Surrogate-model predictions

ML-predicted HSE06 gives the first-neighbour pair formed by C at a site normally held by Si and one Si atom in an interstitial position in Si-I (remark: shallow levels aren't counted) a transition level above valence band (0/-1) of 1.02 eV.
ML-estimated HSE06 predicts that the Se_O-C_i complex in α-Al2O3 (R-3c) (remark: shallow levels aren't counted) has a -1/-2 ionization level above the VBM of 5.59 eV.
surrogate HSE06 predicts that the nearest-neighbour pair of the Hf_i defect and Sr on the Si sublattice in hafnon (HfSiO4) (remark: shallow levels aren't counted) has a ε(+1/0) − E_V of 4.75 eV.
ML-predicted HSE06 predicts that interstitial H adjacent to substitutional Ga on the O site in HfZrO4 (Pc) (an ordered alloy) (remark: shallow levels aren't counted) has a transition level above valence band (-2/-3) of 4.53 eV.